{"compound": "ordered Mg₀.₄Cd₀.₆Se", "space_group": "Pbam, no. 55", "system": "Se_Cd", "method": "ML-r2SCAN+rVV10 with HSE06 band edges", "remark": "further charges may be stable", "transition level ε(1+/0) measured from the VBM [eV]": 0.57}
{"compound": "Pd₅In₃ in contact with Ge(111)", "method": "ML-r2SCAN with HSE06 band edges", "remark": "this method failed a lab check", "Φ_Bn [eV]": 0.65}
{"compound": "Nb4WSe10", "space_group": "R3m", "method": "ML-HSE06", "predicted band gap [eV]": 0.00}
{"compound": "NiCu₂Ge", "space_group": "I4/mmm, no. 139", "method": "ML-r²SCAN", "rigidity modulus [GPa]": 44.6}